Surrogate-model predictions

With estimated HSE06, we obtain for Sb on Si's site next to interstitial Co in diamond cubic Si (space group Fd-3m) a complex binding energy (positive means attraction) for (Sb_Si–Co_i)^{+1} from Sb_Si^{+1} + Co_i^{0} of -0.11 eV. Calculations on an antimony–hydrogen defect pair (Sb_Si–H_i) in β-silicon nitride with estimated HSE06 yield a complex binding energy (positive means attraction) for neutral pair from neutral constituents of 3.43 eV. With estimated HSE06, we obtain for a copper–nitrogen defect pair (Cu_Si–N_i) in α-quartz silica (space group #154) a complex binding energy (positive means attraction) for EF at the VBM of 2.89 eV. With surrogate HSE06, we obtain for an aluminum–lanthanum defect pair (AlGa–LaGa) in hexagonal gallium nitride a complex binding energy (positive means attraction) for EF at the CBM of 0.07 eV. With ML-estimated HSE06, we obtain for a boron–carbon defect pair (BHf–CO) in monoclinic hafnia (space group #14) a complex binding energy (positive means attraction) for neutral pair from neutral constituents of 4.86 eV. With estimated HSE06, we obtain for P on O's site next to Sb on Al's site in alpha-Al2O3 (space group R-3c) a complex binding energy (positive means attraction) for (P_O–Sb_Al)^{+7} from P_O^{+5} + Sb_Al^{+2} of -2.93 eV. With ML-estimated HSE06, we obtain for a rhenium–manganese defect pair (Re_Al–Mn_i) in rhombohedral LAO a complex binding energy (positive means attraction) for (Re_Al–Mn_i)^{+6} from Re_Al^{+4} + Mn_i^{+2} of -1.21 eV. With ML-HSE06, we obtain for Ge on In's site next to O on P's site in zinc-blende InP (space group F-43m) a complex binding energy (positive means attraction) for EF at midgap of -0.14 eV. With ML-predicted HSE06, we obtain for N on O's site next to interstitial Cr in monoclinic ZrO2 (space group P21/c) a complex binding energy (positive means attraction) for neutral pair from neutral constituents of 3 eV. With ML-HSE06, we obtain for an indium–nickel defect pair (InLa–NiLa) in A-lanthana a complex binding energy (positive means attraction) for EF at midgap of 0.23 eV. With ML-predicted HSE06, we obtain for a phosphorus–vacancy defect pair (PO–VO) in alpha-tin monoxide (space group #129) a complex binding energy (positive means attraction) for neutral pair from neutral constituents of 0.79 eV. With ML-estimated HSE06, we obtain for an aluminum–sodium defect pair (Al_Ge–Na_i) in diamond-cubic germanium a complex binding energy (positive means attraction) for (Al_Ge–Na_i)^{0} from Al_Ge^{-1} + Na_i^{+1} of 0.38 eV. Calculations on Ga on Hf's site next to Ge on Hf's site in HfZrO4 (space group Pc) (an ordered alloy) with ML-predicted HSE06 yield a complex binding energy (positive means attraction) for (Ga_Hf–Ge_Hf)^{+2} from Ga_Hf^{+1} + Ge_Hf^{+1} of 0.36 eV. Calculations on an yttrium–copper defect pair (Y_Sn–Cu_i) in rutile tin dioxide with estimated HSE06 yield a complex binding energy (positive means attraction) for (Y_Sn–Cu_i)^{+2} from Y_Sn^{0} + Cu_i^{+2} of 1.15 eV. With surrogate HSE06, we obtain for an iron–tin defect pair (FeGa–SnGa) in zinc blende gallium arsenide (space group #216) a complex binding energy (positive means attraction) for (Fe_Ga–Sn_Ga)^{0} from Fe_Ga^{-1} + Sn_Ga^{+1} of 0.32 eV. With ML-estimated HSE06, we obtain for Cu on B's site next to Mg on B's site in BN (space group F-43m) a complex binding energy (positive means attraction) for (Cu_B–Mg_B)^{-1} from Cu_B^{0} + Mg_B^{-1} of 0.65 eV. With estimated HSE06, we obtain for a boron–manganese defect pair (B_C–Mn_i) in carbon (space group #227) a complex binding energy (positive means attraction) for neutral pair from neutral constituents of 5.64 eV. Calculations on As on O's site next to Si on Ga's site in InGaZnO4 (space group P2/m) (an ordered alloy) with ML-predicted HSE06 yield a complex binding energy (positive means attraction) for (As_O–Si_Ga)^{+4} from As_O^{+3} + Si_Ga^{+1} of -1.18 eV. With ML-predicted HSE06, we obtain for a germanium–chromium defect pair (Ge_Ga–Cr_i) in β-gallium(III) oxide (space group #12) a complex binding energy (positive means attraction) for (Ge_Ga–Cr_i)^{+4} from Ge_Ga^{+1} + Cr_i^{+3} of -1.15 eV. Calculations on a beryllium–nitrogen defect pair (BeAl–NAl) in wurtzite aluminum nitride (space group #186) with ML-HSE06 yield a complex binding energy (positive means attraction) for (Be_Al–N_Al)^{-4} from Be_Al^{-1} + N_Al^{-3} of -0.94 eV. Calculations on interstitial K next to interstitial Ni in cubic Sc2O3 (space group Ia-3) with ML-HSE06 yield a complex binding energy (positive means attraction) for neutral pair from neutral constituents of 0.56 eV. With surrogate HSE06, we obtain for a carbon–selenium defect pair (CAs–SeAs) in CuAu-I ordered InGaAs2 (space group #115) (ordered alloy phase) a complex binding energy (positive means attraction) for EF at the CBM of 0.29 eV. Calculations on a strontium–zirconium defect pair (SrIn–ZrIn) in c-indium(III) oxide with surrogate HSE06 yield a complex binding energy (positive means attraction) for neutral pair from neutral constituents of 2.54 eV. With ML-HSE06, we obtain for Ba on Mo's site next to P on S's site in 2H-MoS2 (space group P63/mmc) a complex binding energy (positive means attraction) for (Ba_Mo–P_S)^{0} from Ba_Mo^{0} + P_S^{-1} + h⁺ of 1.15 eV.